Machine-learning estimates, not calculations

| Compound | Space group | System | Theory | Remark | Result |
|---|---|---|---|---|---|
| cassiterite (SnO2) | - | Si in place of one Sn atom paired with an extra, interstitial Be atom | estimated HSE06 | - | binding energy (positive if they attract) (Fermi level at the valence band's top) 0.22 eV |
| hafnon, HfSiO4 | - | Al on Si's site next to Fe on Si's site | ML-HSE06 | shallow levels aren't counted | -2/-3 thermodynamic level (from VBM) 5.09 eV |
| germanium | - | nearest-neighbor pair of O substituting for Ge and a C atom occupying a Ge site | estimated HSE06 | - | binding energy of the pair in charge state -1 0.86 eV |
| 2H-WSe2 | P63/mmc | nearest-neighbour pair of Si substituting for W and the P_W substitutional defect | ML-HSE06 | shallow levels aren't counted | location of ε(-2/-3) above the valence band edge 1.26 eV |
| HfZrO4 | Pc | single W atom replacing Hf paired with the Sr-on-Hf substitution at nearest-neighbour distance, an ordered alloy | estimated HSE06 | - | energy gain upon Sr_Hf(-2) + W_Hf(+1) → Sr_Hf–W_Hf(-1) 0.55 eV |
| GaN | - | S on interstitial sites carrying total charge -2, wurtzite | surrogate r2SCAN | - | diffusion barrier 1.29 eV |
| hexagonal La2O3 | - | one F atom in an interstitial position and In at a site normally held by La on neighbouring sites | estimated HSE06 | shallow levels aren't counted | ε(0/-1) measured down from the conduction band edge 4.29 eV |
| 4H-SiC | P63mc | Cr_i interstitial beside sulfur at a carbon site | ML-predicted HSE06 | - | pair binding energy (S_C(0) + Cr_i(0) → S_C–Cr_i(0)) 1.19 eV |
| α-Al2O3 | R-3c | substitutional N on the O site adjacent to the S-on-O substitution | estimated HSE06 | - | binding energy of the 0 complex 0.42 eV |
| hexagonal GeO2 | - | C on O's site next to Mg on Ge's site | estimated HSE06 | - | binding energy (positive if they attract) (C_O(0) + Mg_Ge(0) → C_O–Mg_Ge(0)) 3.69 eV |
| wurtzite AlN | - | one Zn atom in place of a host Al atom and the Na_i defect on neighbouring sites | ML-HSE06 | - | fixed-charge binding energy (q = 0) 0.87 eV |
| ZnTe | F-43m | Sb on interstitial sites with charge -1, zinc-blende | surrogate r2SCAN | - | migration enthalpy 0.71 eV |